Estimated by a model fitted to DFT

C-terminated antiperovskite-structured Ti3AlC(001) covered by TiAl(101) | ML-predicted r2SCAN+rVV10 (remark: this method has passed no lab check, and failed one on pairs that react) | ideal work of separation: 3.39 J/m2
NdCd(100) [Pm-3m]/LiPb(10-11) [R-3m] interface | ML-predicted r2SCAN+rVV10 | ideal work of separation: 1.85 J/m2
NbIr3(100) [Pm-3m]/ZrO2(110) [Fm-3m] interface | ML-predicted r2SCAN+rVV10 (remark: this method failed a lab check: work of separation) | ideal work of separation: 2.35 J/m2
RuAl(110) [Pm-3m]/Mg2Si(110) [Fm-3m] interface | ML-predicted r2SCAN+rVV10 (remark: this method failed a lab check: work of separation) | ideal work of separation: 2.68 J/m2
CoSn(10-10) [P6/mmm]/B6O(01-12) [R-3m] interface | ML-predicted r2SCAN+rVV10 (remark: this method failed a lab check: work of separation) | ideal work of separation: 2.81 J/m2
C2/m CoGe(110) on Fm-3m CaSe(100) | ML-predicted r2SCAN+rVV10 (remark: this method failed a lab check: work of separation) | ideal work of separation: 0.84 J/m2
ZrGe(001) [Pnma]/SrMg2Sb2(0001) [P-3m1] interface | ML-predicted r2SCAN+rVV10 (remark: this method failed a lab check: work of separation) | ideal work of separation: 1.25 J/m2
LiF(100) [Fm-3m]/GeS(100) [Pnma] interface | ML-predicted r2SCAN+rVV10 | ideal work of separation: 0.32 J/m2
Pm-3m HoTl(110) on I41md NbAs(103) | ML-predicted r2SCAN+rVV10 | ideal work of separation: 2.15 J/m2
Ni(100) [Fm-3m]/SrSe(100) [Fm-3m] interface | ML-predicted r2SCAN+rVV10 (remark: this method failed a lab check: work of separation) | ideal work of separation: 1.28 J/m2
Pm-3m LaSn3(100) on Fm-3m ThN(111) | ML-predicted r2SCAN+rVV10 | ideal work of separation: 2.47 J/m2
Pnma ZrGe(010) on I-43m Pd16S7(110) | ML-predicted r2SCAN+rVV10 | ideal work of separation: 3.26 J/m2
Hf2S(0001) [P63/mmc]/ZnTe(111)B [F-43m] interface | ML-predicted r2SCAN+rVV10 (remark: this method failed a lab check: work of separation) | ideal work of separation: 2.26 J/m2
RbHoSe2(10-11) [R-3m]/BaCO3(001) [Pnma] interface | ML-predicted r2SCAN+rVV10 | ideal work of separation: 0.55 J/m2
P4/mbm V3B2(110) on Cmcm NiB(111) | ML-predicted r2SCAN+rVV10 | ideal work of separation: 5.06 J/m2
Ir2P(100) [Fm-3m]/MoP(0001) [P-6m2] interface | ML-predicted r2SCAN+rVV10 | ideal work of separation: 6.49 J/m2
TaSe3(001) [P21/m]/Ti3Se4(10-10) [P63/m] interface | ML-predicted r2SCAN+rVV10 | ideal work of separation: 1.35 J/m2
SnO2(110) [P42/mnm]/Sr2Ta2O7(010) [Cmcm] interface | ML-predicted r2SCAN+rVV10 | ideal work of separation: 0.61 J/m2
Cr3Si(111) [Pm-3n]/Hf(10-11) [P63/mmc] interface | ML-predicted r2SCAN+rVV10 | ideal work of separation: 4.97 J/m2
Pm-3m TaIr3(111) on P63/mmc Ta2GaC(0001) | ML-predicted r2SCAN+rVV10 | ideal work of separation: 5.97 J/m2
WP2(010) [Cmc21]/IrF3(01-12) [R-3c] interface | ML-predicted r2SCAN+rVV10 (remark: this method failed a lab check: work of separation) | ideal work of separation: 1.82 J/m2
YZn(110) [Pm-3m]/TlBr(110) [Pm-3m] interface | ML-predicted r2SCAN+rVV10 (remark: this method failed a lab check: work of separation) | ideal work of separation: 1.16 J/m2
As(0001) [R-3m]/Ru7B3(0001) [P63mc] interface | ML-predicted r2SCAN+rVV10 | ideal work of separation: 2.66 J/m2
Pa-3 MgTe2(100) on P21/c LaVO4(001) | ML-predicted r2SCAN+rVV10 | ideal work of separation: 0.65 J/m2